Rough figures, taken from calculations and perturbed at random

When Ge on Y's site next to Hf on Y's site in cubic Y2O3 (Ia-3) is calculated with approximate HSE06, the (0/-1) CTL above the VBM is 3.92 eV.
We ran approximate HSE06 on oxygen-site nitrogen next to hafnium-site silicon in monoclinic HfZrO4 (Pc) (ordered alloy phase) and found that its (+3/+2) CTL above the VBM is 2.16 eV.
When C on O's site next to C on Si's site in alpha-quartz SiO2 (P3221) is calculated with approximate HSE06, the (+2/+1) CTL above the VBM is 2.03 eV.
We ran approximate HSE06 on hafnium-site tin next to the hydrogen interstitial in monoclinic HfO2 and found that its (-1/-3) CTL above the VBM is 5.15 eV.
When gallium-site zinc in beta-Ga2O3 (C2/m) is calculated with approximate HSE06, the (0/-1) CTL above the VBM is 1.11 eV.
We ran approximate HSE06 on substitutional gold next to the vanadium interstitial in c-Si and found that its (+1/0) CTL above the VBM is -0.26 eV.
We ran approximate HSE06 on aluminum-site hafnium next to aluminum-site lithium in wurtzite AlN (P6_3mc) and found that its (+1/0) CTL above the VBM is 0.74 eV.
We ran approximate HSE06 on substitutional magnesium next to substitutional tin in diamond (C) and found that its (+2/+1) CTL above the VBM is -0.08 eV.
We ran approximate HSE06 on Be on Ga's site next to In on Ga's site in wurtzite GaN (P63mc) and found that its (0/-1) CTL above the VBM is 0.45 eV.
We ran approximate HSE06 on zirconium-site barium in baddeleyite (ZrO2) (remark: the host may rearrange around Ba_Zr(+1); a lower state of Ba_Zr(+1) may be missing; the host may rearrange around Ba_Zr(0)) and found that its (+1/0) CTL above the VBM is 0.92 eV.
When oxygen-site carbon next to aluminum-site calcium in alpha-Al2O3 (R-3c) is calculated with approximate HSE06 (remark: C_O–Ca_Al(+5) may not be converged; the host may rearrange around C_O–Ca_Al(+3)), the (+5/+3) CTL above the VBM is 2.17 eV.
We ran approximate HSE06 on arsenic-site selenium next to an arsenic monovacancy in cubic GaAs (remark: the host may rearrange around Se_As–v_As(0); Se_As–v_As can rearrange into a lower defect) and found that its (+2/0) CTL above the VBM is 0.98 eV.